Estimates from a network trained on simulations for possibly hypothetical materials (not calculations)

YZrAl6 (Pmm2, no. 25); ML-r2SCAN; interband ε2 (0.5 eV): 51
MgIr2In2 (I4/mmm, no. 139); ML-r2SCAN; interband ε2 (0.5 eV): 30.5
Au5Cu2Ge (Pbam); ML-r2SCAN; interband ε2 (0.5 eV): 122
Sr2Ta3 (Cmce, no. 64); ML-r2SCAN; interband ε2 (0.5 eV): 54
Ti3CoAl3Si2 (P222_1, no. 17); ML-r2SCAN; interband ε2 (0.5 eV): 54
Ag4GaGe (C2/m, no. 12); ML-r2SCAN; interband ε2 (0.5 eV): 85
Nb3V2Cr4Pt27 (P4/mmm, no. 123); ML-r2SCAN; interband ε2 (0.5 eV): 84
Ca2Ni3GeSi4 (P-4m2, no. 115); ML-r2SCAN; interband ε2 (0.5 eV): 66
Pd2GaGe8 (R3m, no. 160); ML-r2SCAN; interband ε2 (0.5 eV): 50
Y2Nb5Co2Mo6 (P-31m, no. 162); ML-r2SCAN; interband ε2 (0.5 eV): 103
NiRuGa2 (Fm-3m, no. 225); ML-r2SCAN; interband ε2 (0.5 eV): 39.1
HfOsSi3 (Cmmm); ML-r2SCAN; interband ε2 (0.5 eV): 46
CaCoNi2 (P4/mmm, no. 123); ML-r2SCAN; interband ε2 (0.5 eV): 48
Ca3AgIn3 (C2/m, no. 12); ML-r2SCAN; interband ε2 (0.5 eV): 53
Sr2Ir2Al (P4/mbm, no. 127); ML-r2SCAN; interband ε2 (0.5 eV): 17.3
Y15Mg16Pt24Rh5 (I-43m, no. 217); ML-r2SCAN; interband ε2 (0.5 eV): 92